# Values estimated by a neural network for possibly hypothetical materials (not first-principles results)

ML-r2SCAN+U run on MoHg3Te2F6 (space group C2/m, monoclinic) (remark: without LO-TO splitting) finished: highest-frequency Γ mode without LO–TO splitting = 458 cm-1
ML-r2SCAN+rVV10 with HSE06 band edges run on Cd (10-10)/1L WS2 (remark: this method failed a lab check) finished: n-SBH = 0.5 eV
ML-r2SCAN+rVV10 run on CuP2F12 (space group P-1, triclinic), (001) surface plane finished: surface energy σ = 0.2 J/m2
ML-r2SCAN meta-GGA run on Ca2Mg(AsO4)2·2H2O (space group P21/c) finished: mh* = 8 m0
ML-r2SCAN meta-GGA run on Ru2LaSiP (space group I4mm, tetragonal), (112) surface plane finished: surface energy σ = 1.6 J/m2
ML-r2SCAN+rVV10 run on orthorhombic TaVO5 (010)/orthorhombic SnS (100) interface (remark: this method failed a lab check) finished: work of separation W_sep = 0.3 J/m2
ML-r2SCAN meta-GGA run on WCe3O9 (space group P-1, triclinic) finished: ΔHf = -3.3 eV/atom
ML-DD-RSH-CAM run on Ni4Zr2HfSb4 (space group I-42m, tetragonal), Sb(Ni) (remark: further charges may be stable) finished: E(0/-) - E_VBM = 0.8 eV
ML-r2SCAN meta-GGA run on Sr4YP2Ru2Pb2 (space group I4/mmm, tetragonal) finished: bulk modulus = 50 GPa
ML-HSE06 hybrid DFT run on PdNa2As2 (space group Cmcm, orthorhombic), (110) surface plane, from the bulk band edges finished: E_vac − E_VBM = 3.2 eV
ML-r2SCAN meta-GGA run on Al2AgNaO4 (space group P-3m1, trigonal), temperature: 300 finished: lattice contribution to the thermal conductivity at 300 K (directional average, single isotope per element, r2SCAN + BTE) = 29 W/mK
ML-r2SCAN meta-GGA run on Mn5Si2B (space group I4/mcm, tetragonal) finished: direction-averaged coefficient of linear thermal expansion (CLTE) at 300 K = 12 ppm/°C
ML-r2SCAN meta-GGA run on GaPd3 (space group P63/mmc) finished: ΔHf = -0.4 eV/atom
ML-HSE06 hybrid DFT run on La2Si2O7 (space group C2/m, monoclinic), Al(Si) (remark: further charges may be stable) finished: E(+/0) - E_VBM = 0.3 eV
ML-HSE06 hybrid DFT run on Ni3V2O8 (space group P21/c) finished: electronic dielectric constant = 4.5
ML-r2SCAN meta-GGA run on Co4Al7Y6Ge7 (space group P-1, triclinic) finished: ΔHf = -0.6 eV/atom